Surrogate-model predictions

- Pbcn Mo2C(101) on C2/m Ni3Sn4(20-1): surrogate r2SCAN+rVV10 work of interfacial separation 2.9 J/m²
- Pt3Ge(101) [I4/mcm]/Au(100) [Fm-3m] junction: surrogate r2SCAN+rVV10 work of interfacial separation 2.8 J/m²
- Ni3Si(110) [Pm-3m]/TlBiS2(10-14) [R-3m] junction: surrogate r2SCAN+rVV10 (remark: this method failed a lab check: work of separation) work of interfacial separation 2.3 J/m²
- RhSi(100) [P2_13]/ThNiSn(100) [F-43m] junction: surrogate r2SCAN+rVV10 (remark: this method failed a lab check: work of separation) work of interfacial separation 3 J/m²
- NaN3(01-12) [R-3m]/GeS(100) [Pnma] junction: surrogate r2SCAN+rVV10 work of interfacial separation 0.3 J/m²
- LuRh2(110) [Fd-3m]/V8N(100) [P4_2/mnm] junction: surrogate r2SCAN+rVV10 work of interfacial separation 5.2 J/m²
- YPd3(100) [Pm-3m]/LiAlSi(110) [F-43m] junction: surrogate r2SCAN+rVV10 (remark: this method failed a lab check: work of separation) work of interfacial separation 3.3 J/m²
- Pt(111) [Fm-3m]/MgSc2S4(100) [Fd-3m] junction: surrogate r2SCAN+rVV10 (remark: this method failed a lab check: work of separation) work of interfacial separation 1.8 J/m²
- film of TiN(001) on Si-ended La2SiO5(010): surrogate r2SCAN+rVV10 (remark: this method failed a lab check: a work of adhesion's change between two substrates) work of separation (WoS) 1.1 J/m²
- CoPt(001) [P4/mmm]/Cu15Si4(110) [I-43d] junction: surrogate r2SCAN+rVV10 work of interfacial separation 4.1 J/m²
- Zr3AlN(001) [Cmcm]/ScB2(11-20) [P6/mmm] junction: surrogate r2SCAN+rVV10 work of interfacial separation 3.5 J/m²
- NiB(111) [Cmcm]/CuMnAs(100) [P4/nmm] junction: surrogate r2SCAN+rVV10 work of interfacial separation 2.5 J/m²
- Sr3GaN3(0001) [P6_3/m]/PbCl2(001) [Pnma] junction: surrogate r2SCAN+rVV10 work of interfacial separation 1 J/m²
- WN(10-10) [P-6m2]/ZnF2(100) [P4_2/mnm] junction: surrogate r2SCAN+rVV10 (remark: this method failed a lab check: work of separation) work of interfacial separation 0.6 J/m²
- MoO3(100) [Pnma]/BaPdS2(110) [Cmcm] junction: surrogate r2SCAN+rVV10 work of interfacial separation 0.6 J/m²
- Bi(0001) [R-3m]/Ti3O(0001) [P-31c] junction: surrogate r2SCAN+rVV10 work of interfacial separation 1.6 J/m²
- Tc(10-10) [P6_3/mmc]/Zr3Al3C5(0001) [P6_3/mmc] junction: surrogate r2SCAN+rVV10 work of interfacial separation 3.5 J/m²
- P63/mmc Ta3AlC2(0001) on F-43m CdS(111)A: surrogate r2SCAN+rVV10 (remark: this method failed a lab check: work of separation) work of interfacial separation 2.5 J/m²
- film of Cu(001) on TiB(101): surrogate r2SCAN+rVV10 (remark: this method has passed no lab check, and failed one on pairs that react) work of separation (WoS) 3.2 J/m²
- MoO3(100) [Pnma]/NaLuS2(10-14) [R-3m] junction: surrogate r2SCAN+rVV10 work of interfacial separation 0.7 J/m²
- Ta2Te3(20-1) [C2/m]/MgAl2Se4(0001) [R-3m] junction: surrogate r2SCAN+rVV10 (remark: this method failed a lab check: work of separation) work of interfacial separation 0.2 J/m²
- film of CuPd(110) on Nb2O5(111): surrogate r2SCAN+rVV10 (remark: this method failed a lab check: a work of adhesion's change between two substrates) work of separation (WoS) 1.1 J/m²
- Im-3m Ta(100) on P6/mmm YB2(10-11): surrogate r2SCAN+rVV10 work of interfacial separation 3.5 J/m²
- ScRh3(111) [Pm-3m]/NiSi2(111) [Fm-3m] junction: surrogate r2SCAN+rVV10 work of interfacial separation 4 J/m²
- TaSi2(10-11) [P6_422]/Co2B(101) [I4/mcm] junction: surrogate r2SCAN+rVV10 work of interfacial separation 4.1 J/m²
- CuAu(001) [P4/mmm]/Hf2Si(211) [I4/mcm] junction: surrogate r2SCAN+rVV10 work of interfacial separation 3.8 J/m²
- V(111) [Im-3m]/Al2O3(0001) [R-3c] junction: surrogate r2SCAN+rVV10 (remark: this method failed a lab check: work of separation) work of interfacial separation 2.4 J/m²
- Ta2N(0001) [P-31m]/V3Si(110) [Pm-3n] junction: surrogate r2SCAN+rVV10 work of interfacial separation 5 J/m²
- Mn2Au(110) [I4/mmm]/AlInAs2(100) [P-4m2] [zincblende (110)] junction: surrogate r2SCAN+rVV10 (remark: this method failed a lab check: work of separation) work of interfacial separation 1.5 J/m²
- InBi(102) [P4/nmm]/Tc(10-11) [P6_3/mmc] junction: surrogate r2SCAN+rVV10 work of interfacial separation 2.5 J/m²
- HgPo(100) [Fm-3m]/MgO(100) [Fm-3m] junction: surrogate r2SCAN+rVV10 (remark: this method failed a lab check: work of separation) work of interfacial separation 0.5 J/m²
- P6/mmm TiB2(10-11) on C2/m TiO(001): surrogate r2SCAN+rVV10 work of interfacial separation 2.5 J/m²